amorphous Ga44Se20Si36 | ML-r²SCAN (remark: a learned potential made the glass) | εs 16.1
CaMg3O6 (Cmmm, no. 65), Mg and Ca on each other's sites, charge: 0 | ML-r²SCAN | E_f (close antisite pair) 0.11 eV
Zr2IrZn (Fm-3m), (210) surface | ML-RPBE | ΔE_N (RPBE) -1.70 eV
amorphous Ta58Ga26Zr16 oxide | ML-r2SCAN+rVV10 (remark: a learned potential made the glass) | density (d) 6.78 g/cm³